Surrogate-model predictions for possibly hypothetical materials (not simulated directly):

At the ML-DFT (r2SCAN) level, amorphous Hf71Si22Al7 oxide (remark: a learned potential made the glass) shows a DC dielectric constant of 14. According to ML-r2SCAN with HSE06 band edges, the silicon(110)–Pt<sub>3</sub>Pb interface, with interfacial H (remark: this method failed a lab check) has a Φ<sub>Bn</sub> of 0.7 eV. At the ML-DFT (r2SCAN) level, the indium phosphide (001)–NbRh interface shows a specific interfacial energy of 0.0 J/m². At the ML-r2SCAN+rVV10 level, C14H13BrN2PdS in P-1 shows an estimated E<sub>g</sub> of 2.2 eV. According to ML-r2SCAN+rVV10, trigonal Ba<sub>2</sub>CaTe<sub>3</sub> in P-3m1 has a shear modulus of 20 GPa. At the ML-DFT (r2SCAN) level, Zn5Sc2Se8 in I-4m2 (at 300 K) shows an isotopically pure κ<sub>ph</sub> of 4 W m-1 K-1. According to ML-r2SCAN+rVV10, BaHf9Cd2B6O30 in P-1 has a shear modulus of 72 GPa. According to ML-DFT (r2SCAN), Cr3Mg on amorphous HfO2 with 2 O/nm² between them (remark: a learned potential made the glass; this method failed a lab check) has an effective work function of 3.5 eV. At the ML-DFT (r2SCAN) level, orthorhombic Tl<sub>3</sub>YS<sub>6</sub> in P2<sub>1</sub>2<sub>1</sub>2 shows an ε<sub>∞</sub> of 9. At the ML-r2SCAN on a learned potential's paths level, migration of the Sc vacancy in cubic Sc<sub>2</sub>Pd<sub>2</sub>O<sub>7</sub> in Fd-3m (ion charge: 3, path: the easiest) shows a diffusion barrier of 2.3 eV. According to ML-r2SCAN+rVV10 with HSE06 band edges, hexagonal carbon(0001) on top of cubic scandium oxide (100) (remark: this method failed a lab check) has a Φ<sub>Bn</sub> of 3.3 eV. At the ML-r2SCAN+rVV10 level, silver(111) in contact with lithium phosphate (010) (remark: this method failed a lab check) shows a W<sub>sep</sub> of 0.5 J/m². According to ML-r2SCAN+rVV10, amorphous Si62Ir38 oxide (remark: a learned potential made the glass) has a formation energy of -2.4 eV/atom. At the ML-DFT (r2SCAN) level, orthorhombic Mg<sub>3</sub>C<sub>2</sub> in Pmmm shows an enthalpy of formation of 0.1 eV/atom. According to ML-r2SCAN+rVV10, a neutral Se-site vacancy in rhombohedral K<sub>4</sub>Hg<sub>2</sub>PoSe in R-3m (Se-rich growth conditions) has a formation energy E<sub>f</sub> of 3.9 eV. According to ML-r2SCAN+rVV10, monoclinic LaGaWO<sub>6</sub> in P2/c has an electron effective mass of 2.0 m0. At the ML-DFT (r2SCAN) level, tetragonal TaMo<sub>4</sub> in I4/mmm shows an electron-phonon resistivity at 300 K of 5 μΩ·cm. According to ML-DFT (r2SCAN), orthorhombic Nb<sub>3</sub>Ru<sub>3</sub>Pd<sub>2</sub> in Pmmm has a plasma frequency of 4.5 eV. At the ML-r2SCAN+rVV10 with HSE06 band edges level, Ag(111) on SiC(110) (zinc blende structure) shows a Φ<sub>Bn</sub> of 0.6 eV. According to ML-r2SCAN+rVV10 with HSE06 band edges, Pd(001) on LiTaO3(11−20) (lithium niobate structure) has a Φ<sub>Bn</sub> of 1.9 eV. At the ML-r2SCAN+rVV10 level, monolayer WSi2N4 on IrO2(110) shows an unrelaxed interfacial cleavage energy of 0.5 J/m². According to ML-r2SCAN with HSE06 band edges, a substitutional Li impurity at the Mg site in tetragonal MgGa<sub>3</sub>GeP<sub>5</sub> in I-42d (in the growth regime where the defect forms most readily) (remark: further charges may be stable) has a formation energy (E<sub>F</sub> = E<sub>g</sub>/2) of 0.4 eV. At the ML-B3LYP level, LuBiO4 in P4212 shows an estimated E<sub>g</sub> of 2.3 eV. At the ML-HSE06 with spin–orbit coupling level, a germanium/Si<sub>1−x</sub>Sn<sub>x</sub> (x = 0.0625) heterostructure on GaAs(001) (remark: this method failed a lab check) shows a conduction band lineup (Si<sub>0.9375</sub>Sn<sub>0.0625</sub> measured from Ge) of -0.6 eV. According to ML-DFT (r2SCAN), hexagonal Ba<sub>5</sub>Ru<sub>2</sub>O<sub>9</sub>At<sub>2</sub> in P6<sub>3</sub>/mmc (remark: without LO-TO splitting) has a highest-frequency Γ mode without LO–TO splitting of 748 cm-1. At the ML-r2SCAN+rVV10 with HSE06 band edges level, trigonal dititanium oxide (01-11) on top of rhombohedral Bi<sub>4</sub>Te<sub>3</sub>(01-15) (remark: this method failed a lab check) shows a Φ<sub>Bn</sub> of 0.0 eV. According to ML-DFT (r2SCAN), orthorhombic RhCuGa<sub>2</sub> in Cmme has a K<sub>0</sub> of 168 GPa. At the ML-r2SCAN+rVV10 level, NaLiPaC3 in Pnma shows an enthalpy of formation of -0.1 eV/atom. At the ML-r2SCAN+rVV10 level, bilayer Hf<sub>2</sub>PSe<sub>2</sub> (remark: this method failed a lab check) shows a work of separation W<sub>sep</sub> of 0.34 J/m². At the ML-HSE06 with spin–orbit coupling level, an In<sub>0.1875</sub>Ga<sub>0.8125</sub>As<sub>0.6875</sub>P<sub>0.3125</sub>/In<sub>0.375</sub>Ga<sub>0.625</sub>As<sub>0.6875</sub>Sb<sub>0.3125</sub> heterostructure on GaAs(001) (remark: this method failed a lab check) shows a valence band lineup (In<sub>0.1875</sub>Ga<sub>0.8125</sub>As<sub>0.6875</sub>P<sub>0.3125</sub> measured from In<sub>0.375</sub>Ga<sub>0.625</sub>As<sub>0.6875</sub>Sb<sub>0.3125</sub>) of -0.7 eV. According to ML-DFT (r2SCAN), orthorhombic ScSnGa<sub>2</sub> in Cmcm has an estimated E<sub>g</sub> of 0.0 eV. According to ML-DFT (r2SCAN), MgGeN2 in R-3m (remark: without LO-TO splitting) has a highest-frequency Γ mode without LO–TO splitting of 679 cm-1.